Machine-learning estimates, not calculations

Crystal & Symmetry & System & Theory & Remark & Result \\
\hline
Si & - & defect pair of a substitutional sulfur impurity and a substitutional boron impurity & surrogate HSE06 & - & binding energy (positive if they attract) (B_Si(-1) + S_Si(+2) → B_Si–S_Si(+1)) 0.8 eV \\
AlN & - & defect pair of sulfur at the nitrogen position and barium at the aluminum position & ML-HSE06 & - & binding energy (positive if they attract) (Ba_Al(-1) + S_N(0) → Ba_Al–S_N(-1)) 0.43 eV \\
rutile SnO2 & P4_2/mnm, No. 136 & defect pair of zinc at the tin position and magnesium at the tin position & ML-estimated HSE06 & shallow levels aren't counted & transition level above valence band (-3/-4) 2.62 eV \\
monoclinic ZrO2 & - & defect pair of tantalum at the zirconium position and lithium at the zirconium position & ML-estimated HSE06 & - & binding energy (positive if they attract) (Li_Zr(-3) + Ta_Zr(+1) → Li_Zr–Ta_Zr(-2)) 0.77 eV \\
hafnon (HfSiO4) & - & defect pair of nitrogen at the oxygen position and lanthanum at the hafnium position & ML-estimated HSE06 & shallow levels aren't counted & transition level above valence band (0/-1) 2.12 eV \\
4H-SiC & - & defect pair of chromium at an interstitial site and the carbon vacancy & surrogate HSE06 & shallow levels aren't counted & transition level below conduction band (0/-1) 0.67 eV \\
HfZrO4 & Pc & La on Zr's site next to interstitial O, an ordered alloy & estimated HSE06 & - & binding energy (positive if they attract) (La_Zr(-1) + O_i(0) → La_Zr–O_i(-1)) 0.46 eV \\
wurtzite BeO & - & defect pair of fluorine at an interstitial site and nickel at the beryllium position & surrogate HSE06 & - & binding energy (positive if they attract) (Ni_Be(-2) + F_i(-1) → Ni_Be–F_i(-3)) -0.27 eV \\
monoclinic HfO2 & - & migration of the vanadium interstitial, charge state +3 & surrogate HSE06 & - & migration barrier 2.51 eV \\
h-BN & - & defect pair of fluorine at an interstitial site and phosphorus at the nitrogen position & ML-HSE06 & shallow levels aren't counted & transition level above valence band (+1/0) 2.47 eV \\
GaN & - & defect pair of carbon at an interstitial site and yttrium at the gallium position & ML-HSE06 & shallow levels aren't counted & transition level above valence band (+2/+1) 1.18 eV \\
cuprite Cu2O & - & migration of the bromine interstitial, charge state -1 & estimated HSE06 & - & migration barrier 0.23 eV \\
MgO & Fm-3m & Zn on Mg's site next to Zn on Mg's site & estimated HSE06 & - & binding energy (positive if they attract) (Zn_Mg(-1) + Zn_Mg(0) → Zn_Mg–Zn_Mg(-1)) 0.21 eV \\
AlAs & - & defect pair of tellurium at the arsenic position and strontium at the aluminum position & ML-estimated HSE06 & - & binding energy (positive if they attract) (Sr_Al(0) + Te_As(+1) → Sr_Al–Te_As(+1)) 0.26 eV \\
α-Al2O3 & R-3c, No. 167 & defect pair of beryllium at an interstitial site and iron at the aluminum position & ML-predicted HSE06 & - & binding energy (positive if they attract) (between neutral defects) 3.21 eV \\
2H-WSe2 & P6_3/mmc, No. 194 & defect pair of tin at the tungsten position and niobium at the tungsten position & ML-HSE06 & shallow levels aren't counted & transition level below conduction band (-1/-2) 0.71 eV \\
Ge & - & defect pair of a substitutional arsenic impurity and a substitutional silver impurity & ML-estimated HSE06 & - & binding energy (positive if they attract) (Ag_Ge(-1) + As_Ge(+1) → Ag_Ge–As_Ge(0)) 0.83 eV \\
ordered zinc-blende In0.5Ga0.5As & - & migration of the platinum interstitial, charge state +2 & ML-r2SCAN & - & migration barrier 0.75 eV \\
hexagonal La2O3 & - & migration of the silicon interstitial, charge state -2 & ML-estimated r2SCAN & - & migration barrier 1.14 eV \\
bixbyite In2O3 & Ia-3, No. 206 & defect pair of chromium at an interstitial site and yttrium at the indium position & estimated HSE06 & shallow levels aren't counted & transition level above valence band (+2/+1) 2.14 eV \\
β-Si3N4 & P63/m & C on N's site next to C on N's site & ML-estimated HSE06 & shallow levels aren't counted & transition level above valence band (0/-1) 2.59 eV \\
C & Fd-3m, No. 227 & defect pair of a substitutional platinum impurity and a substitutional boron impurity & ML-estimated HSE06 & - & binding energy (positive if they attract) (B_C(-1) + Pt_C(+1) → B_C–Pt_C(0)) 1.81 eV \\
rock-salt ZrN & - & diffusion of zirconium-site phosphorus via zirconium vacancies & ML-r2SCAN & - & migration barrier 2.91 eV \\
quartz (SiO2) & P3_221, No. 154 & defect pair of interstitial silicon and lithium at the silicon position & estimated HSE06 & - & binding energy (positive if they attract) (Li_Si(-1) + Si_i(+2) → Li_Si–Si_i(+1)) 6.76 eV \\
ZnTe & - & diffusion of zinc-site tantalum via zinc vacancies, charge state -2 & ML-predicted r2SCAN & - & migration barrier 1.58 eV \\
GaP & - & migration of the zirconium interstitial, charge state +4 & ML-estimated r2SCAN & - & migration barrier 2.17 eV \\
beta-Ga2O3 & C2/m, No. 12 & defect pair of lithium at an interstitial site and the oxygen vacancy & ML-HSE06 & - & binding energy (positive if they attract) (Fermi level at mid-gap) -0.56 eV \\
C54 TiSi2 & - & diffusion of silicon-site tantalum via silicon vacancies & ML-estimated r2SCAN & - & migration barrier 1.9 eV \\
ceria (CeO2) & Fm-3m, No. 225 & defect pair of copper at the cerium position and carbon at the oxygen position & ML-HSE06 & - & binding energy (positive if they attract) (Fermi level at mid-gap) 4.19 eV \\
2H-MoS2 & P6_3/mmc, No. 194 & defect pair of oxygen at an interstitial site and carbon at the molybdenum position & ML-HSE06 & - & binding energy (positive if they attract) (C_Mo(0) + O_i(0) → C_Mo–O_i(0)) 0.71 eV \\
InGaZnO4 & P2/m, No. 10 & defect pair of silicon at the zinc position and barium at the zinc position, atomically ordered alloy & estimated HSE06 & - & binding energy (positive if they attract) (Ba_Zn(0) + Si_Zn(+2) → Ba_Zn–Si_Zn(+2)) 0.29 eV \\
Ir & - & diffusion of iridium-site bismuth via iridium vacancies & ML-r2SCAN & - & migration barrier 2.61 eV \\